Machine-learning estimates, not calculations

Crystal & Space group & System & Functional & Remark & Result \\
\hline
CdTe & F-43m & C_i^0, zinc-blende & estimated r2SCAN & - & migration energy 0.72 eV \\
bixbyite In2O3 & - & substitutional Li on the In site with Ca substituting for In as its nearest neighbour & estimated HSE06 & shallow levels aren't counted & ε(-1/-2) above the valence band maximum 1.67 eV \\
Ir & Fm-3m & Fe substituting Ir and migrating via a Ir vacancy, fcc & ML-predicted r2SCAN & - & migration barrier 2.38 eV \\
β-Ga2O3 & C2/m & nearest-neighbour pair of an interstitial Co atom and one In atom in place of a host Ga atom & estimated HSE06 & - & neutral-state association energy -0.01 eV \\
wurtzite GaN & - & extra Mn atom between lattice sites in the first coordination shell of the Mn interstitial & ML-estimated HSE06 & - & binding energy in the neutral charge state 0.92 eV \\
sapphire (Al2O3) & - & first-neighbour pair formed by Zn occupying one Al site and one Mn atom in an interstitial position & ML-HSE06 & shallow levels aren't counted & transition level below conduction band (+1/0) 4.13 eV \\
quartz (SiO2) & P3221 & substitutional C on the Si sublattice paired with a N_i interstitial & ML-predicted HSE06 & - & binding energy (positive if they attract) (C_Si(0) + N_i(0) → C_Si–N_i(0)) 1.27 eV \\
polar orthorhombic hafnium(IV) oxide & No. 29 & interstitial vanadium diffusion, charge state +1 & ML-predicted HSE06 & - & migration barrier 2.48 eV \\
3C-SiC & - & Cl on C's site next to interstitial Fe & ML-estimated HSE06 & - & binding energy (positive if they attract) (Fermi level at the valence band's top) -2.12 eV \\
bulk 2H-MoS2 & - & Ca substituting for Mo paired with a vacant Mo site & estimated HSE06 & - & complex binding energy, Ca_Mo(0) + v_Mo(0) → Ca_Mo–v_Mo(0) 2.41 eV \\
wurtzite ZnO & - & complex of substitutional lithium on the zinc sublattice and a Co_i interstitial & surrogate HSE06 & - & charge-conserving binding energy for Li_Zn(-1) + Co_i(+2) → Li_Zn–Co_i(+1) 1.63 eV \\
orthorhombic Si2N2O & - & nearest-neighbor pair of magnesium at a silicon site and chlorine replacing an oxygen atom & ML-predicted HSE06 & - & pair binding energy at total charge -3 -0.4 eV \\
diamond & - & Fe interstitial with charge 0 & ML-HSE06 & - & migration energy 1.61 eV \\
WSe2 & P63/mmc & migration of interstitial molybdenum, bulk 2H, charge +2 & ML-r2SCAN & - & energy barrier for diffusion (excluding formation) 1.26 eV \\
GaSb & - & Ca on interstitial sites carrying total charge +2, zinc-blende & ML-estimated HSE06 & - & activation energy for migration 1.29 eV \\
β-Si3N4 & - & I on the N site next to Na in place of one Si atom & ML-predicted HSE06 & - & defect-pair binding energy for I_N(+2) + Na_Si(-2) → I_N–Na_Si(0) 3.82 eV \\
zinc-blende GaAs & F-43m & extra, interstitial Be atom next to a Na_i interstitial & ML-predicted HSE06 & - & binding energy (positive if they attract) (Be_i(0) + Na_i(+1) → Be_i–Na_i(+1)) 0.32 eV \\
anatase (TiO2) & - & Be on the Ti sublattice directly beside the Mn_Ti substitutional defect & surrogate HSE06 & - & reaction energy gain for Be_Ti(0) + Mn_Ti(+1) → Be_Ti–Mn_Ti(+1) 0.67 eV \\
diamond cubic Si & Fd-3m & interstitial sodium beside interstitial cobalt & ML-estimated HSE06 & shallow levels aren't counted & transition level below conduction band (+1/0) 0.12 eV \\
cubic Y2O3 & Ia-3 & complex of C at an O site and Ti at an Y site & estimated HSE06 & shallow levels aren't counted & E(0/-1) − E_VBM 3.55 eV \\
alpha-quartz GeO2 & - & O-on-Ge substitution and one Cl atom in an interstitial position side by side & surrogate HSE06 & shallow levels aren't counted & transition level below conduction band (-2/-3) 0.21 eV \\
monoclinic ZrO2 & P21/c & Ba on Zr's site next to W on Zr's site & ML-predicted HSE06 & - & binding energy at E_F = mid-gap 1.21 eV \\
CuAu-I ordered InGaAs2 & P-4m2 & single C atom replacing In immediately neighbouring one Li atom in an interstitial position, an ordered alloy & estimated HSE06 & - & binding energy (positive if they attract) (between neutral defects) 0.08 eV \\
rutile SnO2 & - & C on O's site next to Zr on Sn's site & estimated HSE06 & shallow levels aren't counted & transition level for +6/+4 relative to the VBM 1.24 eV \\